Estimates for ideal, clean interfaces

{"compound": "P4/mbm Nb3Si2(111) on I-43m Pd16S7(110)", "method": "estimated r2SCAN+rVV10", "work of separation [J m⁻²]": 3.7}
{"compound": "Tc(10-11) (P6₃/mmc)/CuAu(110) (P4/mmm) interface", "method": "estimated r2SCAN+rVV10", "work of separation [J m⁻²]": 4.15}
{"compound": "W₅Si₃(110) (I4/mcm)/Nb₅Si₃(110) (I4/mcm) interface", "method": "estimated r2SCAN+rVV10", "work of separation [J m⁻²]": 5.77}
{"compound": "Y₂BiO₂(103) (I4/mmm)/Mo₂B(101) (I4/mcm) interface", "method": "estimated r2SCAN+rVV10", "work of separation [J m⁻²]": 2.23}